ScGa/GaAs(001) interface
functional: ML-r2SCAN with HSE06 band edges
remark: this method failed a lab check
n-type Schottky barrier height: 0.41 eV

ScSi/β-Ga2O3(001) interface
functional: ML-r2SCAN with HSE06 band edges
remark: this method failed a lab check
n-type Schottky barrier height: -0.10 eV